Properties predicted by machine learning (not simulated directly):

Formula, Space group, Theory, Remark, Result
amorphous 50.8Al2O3–18.6P2O5–30.5SiO2 (mol%), -, ML-DFT-r2SCAN, a learned potential made the glass, static dielectric constant 5.82
BaAu2SiSeS3, P1, ML-r2SCAN+rVV10, without LO-TO splitting, highest zone-center phonon frequency 499 cm⁻¹
VBe16Ge15As32, "P2_1, #4", ML-DFT-HSE06, -, predicted band gap 1.00 eV
Y2O3(110) with an Os(0001) overlayer, -, ML-r2SCAN+rVV10 with HSE06 band edges, -, electron barrier 2.54 eV
CaTiSi2O7, "R3m, #160", ML-DFT-r2SCAN, without LO-TO splitting, highest zone-center phonon frequency 1079 cm⁻¹
Mg2FeCu9, "P4/mmm, #123", ML-DFT-r2SCAN, -, shear modulus 48.3 GPa
Sc12Co5Bi, "Immm, #71", ML-DFT-r2SCAN, -, shear modulus 38.0 GPa
amorphous Si78Al22 oxynitride with 19% N, -, ML-r2SCAN with HSE06's shift, a learned potential made the glass; this method failed a lab check, predicted Tauc gap 5.92 eV